Predictions of a model fitted to DFT for real and hypothetical materials:

| crystal | symmetry | functional | predicted band gap [eV] |
|---|---|---|---|
| Mg4Ni3Bi8 | P-4m2 | ML-r2SCAN | 0.00 |
| rhombohedral LiBa₃CeMgCa₄As₇ | #160 | ML-r2SCAN | 0.72 |